Predictions of a model fitted to DFT (not simulated directly):

Ga2GeO4 (space group Fd-3m), (100) facet | ML-r2SCAN | surface energy γ 0.45 J m-2
Ba3Au2Sn3 (space group Cmcm), (010) facet | ML-PBEsol | work function Φ 2.45 eV
BaO(100)/YNiBi(110) interface | ML-r2SCAN+rVV10 with HSE06 band edges | ΔEv (BaO relative to YNiBi) -3.08 eV
a-Al2O3–crystalline ZrWC2 interface, with 7 interfacial O atoms per nm² | ML-r2SCAN (remark: a learned potential made the glass; this method failed a lab check) | effective work function of the metal on the dielectric 4.48 eV